However they are worded, all statements below give machine-learned estimates of the named method's results, not calculations or measurements. Some random noise has been added.

The surrogate r2SCAN result for the segregation energy (dopant energy at the best interface site minus that inside the semiconductor) of the Yb3Si5/Ge(001) interface with B at a site normally held by Ge (remark: an idealized interface) is -0.6 eV.
In surrogate HSE06, the defect-pair binding energy (all species neutral, positive for attraction) associated with Br at a site normally held by S with the C_S substitutional defect as its nearest neighbour in bulk 2H-MoS2 is 0.6 eV.
Surrogate r2SCAN puts the segregation energy for a single Sc interstitial at the interface between W5Si3 and Si(111) (remark: an idealized interface) at -2.2 eV.
Surrogate HSE06 predicts the binding energy (energy released when two neutral defects form a neutral pair) for a complex of substitutional Ta on the Ge site and H on the Ge sublattice at nearest-neighbour separation in germanium to be about 2.25 eV.
Note that the surrogate r2SCAN segregation energy (best interface site versus semiconductor bulk, negative values favour pile-up) for an extra Pt atom between lattice sites sitting between the ErSi film and the Ge(001) surface (remark: an idealized interface) is about -2.33 eV.
The binding energy of the added interstitial obtained with surrogate HSE06 for an extra F atom between lattice sites trapped by the Be2V cluster in silicon (remark: all defects neutral) is 2.7 eV.
Our surrogate HSE06 estimate of the pair stabilization energy (energy saved by combining two neutral defects into a neutral complex) for a single Ru interstitial trapped at the B monovacancy in bulk hexagonal BN is about 8.2 eV.
Going by surrogate r2SCAN+rVV10, the relaxed work of separation (cost per unit area of detaching the film, with the impurity on the more favourable face) for a film of Pd(111) on delafossite-type PdCoO2(01-12) with P at 0.62 monolayer coverage at the interface (remark: this method has passed no lab check, and failed one on pairs that react) should be 1.7 J/m².
For Sn(100) bonded to β-YF3-type YF3(001) with Cl impurities at 9.2e14 cm⁻² in between (remark: this method failed a lab check: a work of adhesion's change between two substrates), surrogate r2SCAN+rVV10 gives the work of adhesion (energy per area to part the interface into relaxed surfaces, leaving the impurity where the energy is lower) as about 0.7 J/m2.
